formula & space group & theory & Debye-averaged speed of sound [km s⁻¹] \\
\hline
CaPd$_{2}$Cu & Pmmn, no. 59 & ML-r2SCAN & 2.31 \\
SrN$_{4}$ & I4/mmm, no. 139 & ML-r2SCAN & 3.03 \\